NiMg4O5 [#217] by ML-r²SCAN (remark: without LO-TO splitting) -> highest zone-center phonon 571 cm⁻¹
YLa7Ba8O32 [#8] by ML-r²SCAN (remark: without LO-TO splitting) -> highest zone-center phonon 1070 cm⁻¹
FeGeW4S4N4 [#15] by ML-r2SCAN+rVV10 (remark: without LO-TO splitting) -> highest zone-center phonon 692 cm⁻¹
Pt7Ti3Mg8Y7 [#156] by ML-r²SCAN (remark: without LO-TO splitting) -> highest zone-center phonon 295 cm⁻¹
Mg2Te3SeO10 [#2] by ML-r²SCAN (remark: without LO-TO splitting) -> highest zone-center phonon 843 cm⁻¹
Mn2TaMg2KO10 [#8] by ML-r2SCAN+U (remark: without LO-TO splitting) -> highest zone-center phonon 929 cm⁻¹
HgCuY2O4 [#187] by ML-r²SCAN (remark: without LO-TO splitting) -> highest zone-center phonon 680 cm⁻¹
ReGaCr2Ca6O14 [#56] by ML-PBEsol+U (remark: without LO-TO splitting) -> highest zone-center phonon 827 cm⁻¹
MnNiF6 [R-3] by ML-r2SCAN+U (remark: without LO-TO splitting) -> highest zone-center phonon 632 cm⁻¹
V6Ga5As4Rh5O40 [#115] by ML-r2SCAN+U (remark: without LO-TO splitting) -> highest zone-center phonon 916 cm⁻¹
Ga2SiTe [#122] by ML-r2SCAN+rVV10 (remark: without LO-TO splitting) -> highest zone-center phonon 417 cm⁻¹
Mn2Ta2CeLaSb2O16 [#2] by ML-r2SCAN+U (remark: without LO-TO splitting) -> highest zone-center phonon 810 cm⁻¹
Be7MgSi8P16 [#81] by ML-r²SCAN (remark: without LO-TO splitting) -> highest zone-center phonon 587 cm⁻¹
tribarium tungstate (Ba3WO6) [#225] by ML-r2SCANh (remark: without LO-TO splitting) -> highest zone-center phonon 809 cm⁻¹
ZrRuHo [#216] by ML-r²SCAN (remark: without LO-TO splitting) -> highest zone-center phonon 165 cm⁻¹
TiAlScO5 [#58] by ML-DFT-LDA (remark: without LO-TO splitting) -> highest zone-center phonon 897 cm⁻¹